# Machine-learning estimates for known or invented materials

FeMo2IrO7 (P-1)
functional: ML-r2SCAN meta-GGA
average lattice thermal conductivity κ$_L$ at 300 K without isotope scattering (Boltzmann transport equation, r2SCAN): 7.8 W/m-K